Properties predicted by machine learning for possibly hypothetical materials:

When Zr$_7$V$_7$Fe$_8$Os$_3$ (space group C2) is calculated with ML-r²SCAN, the incompressibility K is 153 GPa.
When Ba$_2$Au$_2$GeO (space group P3m1) is calculated with ML-r²SCAN, the incompressibility K is 54 GPa.
We ran ML-r²SCAN on LaAu2Zn5 (space group Immm) and found that its incompressibility K is 87 GPa.
We ran ML-r²SCAN on La$_3$Pt$_4$Ge$_2$Si$_2$ (space group Immm) and found that its incompressibility K is 120 GPa.
We ran ML-r2SCAN+rVV10 on NbS$_2$Cl$_2$ (space group P$\bar{1}$) and found that its incompressibility K is 23 GPa.
We ran ML-r²SCAN on TmRuSi$_2$ (space group Cmcm) and found that its incompressibility K is 139 GPa.
When Bi$_2$Pd(SO$_3$)$_4$ (space group P2$_1$/c) is calculated with ML-r²SCAN, the incompressibility K is 37 GPa.
When Sr$_2$LaFeO$_6$ (space group Fm$\bar{3}$m) is calculated with ML-r2SCAN+U, the incompressibility K is 138 GPa.